Calculated results with some random noise added

{"formula": "HfZrO4", "sg": "Pc", "case": "one N atom in place of a host O atom and a single Sr atom replacing Hf on neighbouring sites, an ordered alloy", "xc": "approximate HSE06", "binding energy, neutral complex from neutral partners [eV]": 2.63}
{"formula": "wurtzite GaN", "sg": "P63mc", "case": "O at a site normally held by N and the Ge-on-Ga substitution side by side", "xc": "approximate HSE06", "binding energy with the Fermi level at the valence band's top [eV]": -0.85}
{"formula": "crystalline InGaZnO4, with Ga and Zn ordered in rows", "case": "Al at a site normally held by Ga immediately neighbouring a single In vacancy", "xc": "approximate HSE06", "remark": "the host may rearrange around Al_Ga–v_In(0); Al_Ga–v_In can rearrange into a lower defect; the host may rearrange around v_In(0)", "binding energy in the neutral charge state [eV]": -0.19}
{"formula": "alpha-quartz GeO2", "sg": "P3121", "case": "F_O-N_O pair", "xc": "approximate HSE06", "remark": "F_O–N_O(0) has rearranged away from the named sites", "binding energy (positive if they attract) (between neutral defects) [eV]": 3.86}
{"formula": "zinc-blende GaAs", "case": "complex of an arsenic atom occupying a gallium site and substitutional indium on the gallium sublattice", "xc": "approximate HSE06", "pair binding energy (As_Ga(0) + In_Ga(0) → As_Ga–In_Ga(0)) [eV]": -0.15}
{"formula": "fluorite CaF2", "case": "complex of substitutional O on the F sublattice and a F vacancy", "xc": "approximate HSE06", "binding energy of the neutral pair [eV]": 4.24}
{"formula": "θ-Al2O3", "case": "vacancy on the Al sublattice as a nearest neighbour of a vacant O site", "xc": "approximate HSE06", "remark": "v_Al(-3) may not be converged", "binding energy (positive if they attract) (v_Al(-3) + v_O(+2) → v_Al–v_O(-1)) [eV]": 4.55}
{"formula": "CuAu-type InGaAs2", "case": "interstitial H atom and Si at a site normally held by Ga on neighbouring sites, an ordered alloy", "xc": "approximate HSE06", "remark": "Si_Ga–H_i(+2) can rearrange into a lower defect", "binding energy with the Fermi level at the valence band's top [eV]": -0.27}
{"formula": "α-quartz SiO2", "case": "fluorine atom occupying an oxygen site next to fluorine on the oxygen site", "xc": "approximate HSE06", "binding energy evaluated at mid-gap [eV]": 0.65}
{"formula": "monoclinic HfO2", "case": "nearest-neighbour pair of N at a site normally held by O and Sr on the Hf sublattice", "xc": "approximate HSE06", "remark": "N_O–Sr_Hf(0) has rearranged away from the named sites; the host may rearrange around N_O–Sr_Hf(0); the host may rearrange around Sr_Hf(0)", "binding energy with pair and constituents neutral [eV]": 2.87}
{"formula": "beta-Ga2O3", "case": "first-neighbour pair formed by Ga at an interstitial site and the N_O substitutional defect", "xc": "approximate HSE06", "remark": "N_O–Ga_i(+4) may not be converged", "binding energy for E_F pinned at the host's own trapped hole's level [eV]": -2.69}
{"formula": "2H-WSe2", "case": "complex of a Re atom occupying a W site and a H interstitial", "xc": "approximate HSE06", "remark": "the donor level of Re_W is probably too deep", "binding energy (positive if they attract) (Fermi level at the valence band's top) [eV]": -0.21}